These calculated values have been blurred a little, so none is exact

{"formula": "HfO2", "sg": "Pca21", "case": "Ti occupying one Hf site in the first coordination shell of interstitial O", "xc": "approximate HSE06", "complex binding energy for total charge -4 [eV]": -0.4}